CrLiCsO4 in No. 33 / ML-r²SCAN / electron band mass: 13 m₀
C24H28F10N2O6 in P-1 / ML-r²SCAN+rVV10 / electron band mass: 9 m₀
BiNb2K3S11 in No. 2 / ML-r²SCAN+rVV10 / electron band mass: 3 m₀
Cd30SiSe32 in P-43m / ML-r²SCAN+rVV10 / electron band mass: 0.12 m₀
YMnGaO5 in Pbam / ML-r²SCAN+U / electron band mass: 2.3 m₀
TiCa2H8 in No. 44 / ML-r²SCAN / electron band mass: 1.8 m₀
FrRb4K3F8 in R-3m / ML-r²SCAN / electron band mass: 0.5 m₀
V4TiO12 in No. 148 / ML-r²SCAN+U / electron band mass: 1.6 m₀